{"compound": "TiOs/diamond(001) interface", "method": "ML-r2SCAN with HSE06 band edges", "remark": "this method failed a lab check", "Schottky barrier to the conduction band [eV]": 4.1}
{"compound": "Zr5Si3/diamond(001) interface", "method": "ML-r2SCAN with HSE06 band edges", "remark": "this method failed a lab check", "Schottky barrier to the conduction band [eV]": 4.0}